| formula | space group | method | α_direct at λ = 589 nm [per μm] |
|---|---|---|---|
| Cs2SeBr4 | No. 111 | ML-r2SCAN+rVV10 shifted to the HSE06 gap | 0.0 |
| CsRbTl2I8 | I-4 | ML-r2SCAN+rVV10 shifted to the HSE06 gap | 0.4 |